# A fitted model's guesses for possibly hypothetical materials (not simulated directly)

[ML-r2SCAN+rVV10] Bi4CdSe7 (01-14) surface (No. 164): valence band maximum below the vacuum level = 5.23 eV
[ML-r2SCAN with HSE06's shift] amorphous Ta55Ge26Ti14Zr5 oxide (remark: a learned potential made the glass; this method failed a lab check): estimated optical gap E_opt from Tauc extrapolation = 4.60 eV
[ML-r²SCAN] Sc11Ta3O24 (P1): static ε_r = 25.3
[ML-r2SCAN+rVV10] amorphous In49Sn44Si7 oxide (remark: a learned potential made the glass): Young's modulus of elasticity = 113 GPa
[ML-r²SCAN] Ta host with Re solute at T = 750 K: intergranular segregation free energy = -0.14 eV
[ML-r²SCAN] amorphous Co81Si11Ti8 oxide (remark: a learned potential made the glass): ε_s = 12.9
[ML-HSE] C14H14ScClN4O6 (No. 15): estimated band gap = 4.02 eV
[ML-r²SCAN] Zr2MoO7 (No. 2) (remark: without LO-TO splitting): top zone-centre optical mode = 928 1/cm
[ML-r2SCAN+rVV10] AuBe12 (104) surface (No. 139): work function = 4.78 eV
[ML-r2SCAN+rVV10] P41212 SiO2 (101)/Immm K2PtS2 (011) interface (remark: this method failed a lab check): work of separation W_sep = 1.23 J/m2
[ML-r²SCAN] amorphous Sc54Si46 oxynitride with 26% N (remark: a learned potential made the glass): estimated E_g including tail states = 3.22 eV
[ML-r2SCAN, from the Fermi surface] Nd2Ni2O (R-3): mean plasma energy ħω_p = 1.91 eV
[ML-RPBE] Sr4Pt5Cd (10-1) surface (No. 12): ΔE_O (RPBE) = -0.05 eV
[ML-r²SCAN] Sr2CaMoO6 (210) surface (No. 87), from the bulk band edges: valence band maximum below the vacuum level = 6.21 eV
[ML-r²SCAN] Nb (P6/mmm), dilute Al solute: dissolution energy from the elemental solute = -0.80 eV
[ML-r²SCAN] lanthanum (No. 194), isolated Sr solute atom: dissolution energy from the elemental solute = 0.42 eV
[ML-r²SCAN] Zr6ZnBi2 (No. 189): shear modulus G = 58 GPa
[ML-r²SCAN] Ti7Al13 (010) surface (No. 47): surface energy σ = 1.81 J/m2
[ML-HSE06 on a learned potential's paths] KErSe2 (No. 194), potassium vacancy diffusion, ion charge: 1, path: the easiest: migration energy = 0.65 eV
[ML-r2SCAN+rVV10] C72H28 glass (mass density 1.990 g cm⁻³) (remark: a learned potential made the glass): formation energy per atom (E_form) = 0.28 eV atom⁻¹
[ML-r²SCAN] Al host with Pd solute at T = 900 K: intergranular segregation free energy = -0.36 eV
[ML-r²SCAN] Rh3Mo on amorphous SiO2 (remark: a learned potential made the glass; this method failed a lab check): WF_eff = 4.45 eV
[ML-r2SCAN+rVV10] Co9Sb3Te11Au (021) surface (No. 63): surface energy σ = 0.64 J/m2
[ML-r²SCAN] CuTi2O5 (No. 5): estimated band gap = 0.79 eV
[ML-r²SCAN] Nb12GaCu2Ag2Ge5 (No. 189): enthalpy of formation = -0.27 eV atom⁻¹
[ML-r²SCAN] Co host with Ba solute at T = 650 K: intergranular segregation free energy = -2.21 eV
[ML-r2SCAN with hybrid band edges] amorphous Sr0.6Be0.4O1 on 4H-SiC (remark: a learned potential made the glass; this method failed a lab check): conduction-edge offset (Sr0.6Be0.4O1 minus 4H-SiC) = 0.00 eV
[ML-r²SCAN] Pr2O2(GeN2) (No. 194), T = 300 K: k_L (no isotope scattering) = 8.3 W m-1 K-1
[ML-r²SCAN] CoSi/AlGaN2 (10-10) metal-semiconductor junction: interfacial energy γ = 2.24 J/m2
[ML-HSE06, on the structure from r2SCAN+U] NiSbO3 (No. 162): high-frequency dielectric constant ε_∞ = 4.54
[ML-r²SCAN] Sc5Si4 (210) surface (No. 92): work function = 3.63 eV
[ML-r²SCAN] YOs2GeV (I4mm): bulk modulus = 181 GPa